Surrogate-model predictions

hexagonal La(0001)/V2AlC(10-10) by estimated r2SCAN+rVV10 => separation work 2.2 J m⁻²
InGaAs2(112) [zincblende (110)]/Mg2GeO4(110) by estimated r2SCAN+rVV10 => separation work 1.63 J m⁻²
R-3c Ni3C(01-12) on P6/mmm YCu5(0001) by estimated r2SCAN+rVV10 => separation work 4.28 J m⁻²
Nb3B4(001)/Ru(0001) by estimated r2SCAN+rVV10 => separation work 4.93 J m⁻²
Sr(111) on N-ended TaN(10−12) (tungsten carbide structure) by estimated r2SCAN+rVV10 (remark: this method has passed no lab check, and failed one on pairs that react) => ideal work of separation (W_sep) 2.14 J m⁻²
Ru(10-11)/Mo5Si3(101) by estimated r2SCAN+rVV10 => separation work 5.27 J m⁻²
AgMg(110) on a Ga-ended Ti2GaC(0001) substrate by estimated r2SCAN+rVV10 (remark: this method has passed no lab check, and failed one on pairs that react) => ideal work of separation (W_sep) 2.15 J m⁻²
HfN(100)/MnPt(001) by estimated r2SCAN+rVV10 => separation work 2.75 J m⁻²
Ag(111)/Y4C5(110) by estimated r2SCAN+rVV10 => separation work 1.71 J m⁻²
InP(110)/Rb2O(111) by estimated r2SCAN+rVV10 => separation work 0.34 J m⁻²
Co2MnGe(110)/ScAl3(111) by estimated r2SCAN+rVV10 => separation work 3.47 J m⁻²
Ti4O5(101)/CaMg2As2(10-11) by estimated r2SCAN+rVV10 (remark: this method failed a lab check: work of separation) => separation work 1.39 J m⁻²